Estimated by a model fitted to DFT

crystal	method	remark	result
Cmcm TiSi2(010) on F-43m ZnTe(110)	ML-predicted r2SCAN+rVV10	this method failed a lab check: work of separation	interface separation energy 1.24 J/m2
TiO2(110) [P4_2/mnm] covered by cubic NbO(110)	ML-predicted r2SCAN+rVV10	this method failed a lab check: work of separation	interface separation energy 1.66 J/m2
cubic SrMg(100) covered by cubic LiZn(110)	ML-predicted r2SCAN+rVV10	-	interface separation energy 1.46 J/m2
anti-ThCr2Si2-type La2BiO2(101) covered by cubic FeRh(111)	ML-predicted r2SCAN+rVV10	-	interface separation energy 2.15 J/m2
rhombohedral BaTiO3(11-20) covered by cubic VN(100)	ML-predicted r2SCAN+rVV10	this method failed a lab check: work of separation	interface separation energy 1.08 J/m2
monoclinic Ni3Sn4(001) covered by orthorhombic Pt2Ge3(100)	ML-predicted r2SCAN+rVV10	-	interface separation energy 2.66 J/m2
tetragonal ZnGa2Se4(100) covered by cubic GaP(100)	ML-predicted r2SCAN+rVV10	-	interface separation energy 0.68 J/m2
P6/mmm LaCu2(0001) on Pnma Ni2Ge(101)	ML-predicted r2SCAN+rVV10	-	interface separation energy 2.75 J/m2
interface between Re(0001) and TiSi-terminated Ti5Si3(10−11)	ML-predicted r2SCAN+rVV10	this method has passed no lab check, and failed one on pairs that react	work of interfacial separation per unit area 3.97 J/m2
interface between Sr(111) and ZrC(001)	ML-predicted r2SCAN+rVV10	this method has passed no lab check, and failed one on pairs that react	work of interfacial separation per unit area 1.24 J/m2
Fm-3m Rh(100) on P63/mmc Hf(10-10)	ML-predicted r2SCAN+rVV10	-	interface separation energy 6.19 J/m2
ε-Cu15Si4(100) covered by D0a TaNi3(010)	ML-predicted r2SCAN+rVV10	-	interface separation energy 4.29 J/m2
orthorhombic In4Se3(010) covered by rhombohedral Ni3S2(10-11)	ML-predicted r2SCAN+rVV10	this method failed a lab check: work of separation	interface separation energy 0.61 J/m2
Fm-3m LaMg3(110) on Pnnm Zr2Se(100)	ML-predicted r2SCAN+rVV10	-	interface separation energy 1.54 J/m2
hexagonal perovskite Ba5Nb4O15(0001) covered by MAX-phase Ti2AlN(0001)	ML-predicted r2SCAN+rVV10	this method failed a lab check: work of separation	interface separation energy 1.78 J/m2
cubic C(111) covered by bcc V(111)	ML-predicted r2SCAN+rVV10	this method failed a lab check: work of separation	interface separation energy 6.3 J/m2